Calculated results with some random noise added

compound  case  theory  remark  result
baddeleyite-type HfO2  Lu_Hf-Lu_Hf pair  approximate HSE06  the host may rearrange around Lu_Hf–Lu_Hf(0)  binding energy of the neutral pair 0.87 eV
α-Al2O3  Hf on Al's site next to N on O's site  approximate HSE06  -  pair binding energy (Hf_Al(+1) + N_O(+1) → Hf_Al–N_O(+2)) -0.01 eV